Surrogate-model predictions

ML-predicted r2SCAN+rVV10 run on trigonal Nd2O2Se(0001)/hexagonal MnTe(10-10) stack finished: separation work = 0.6 J/m2